ScNiSi/β-Ga$_{2}$O$_{3}$ (010) Schottky contact by ML-r2SCAN with HSE06 band edges (remark: this method failed a lab check) -> electron barrier 0.17 eV
HfPd3 on Si(111) by ML-r2SCAN with HSE06 band edges (remark: this method failed a lab check) -> electron barrier 0.61 eV
HfN on Ge(111) by ML-r2SCAN with HSE06 band edges (remark: this method failed a lab check) -> electron barrier 0.62 eV
ScNiGa$_{2}$/Si (111) Schottky contact, with interfacial Mo by ML-r2SCAN with HSE06 band edges (remark: this method failed a lab check) -> electron barrier 0.32 eV